Estimates, from a fitted model

Product: NiY2O4
ML-estimated melting point: 2111 kelvins
Product: TlPt2I5
ML-estimated melting point: 738 kelvins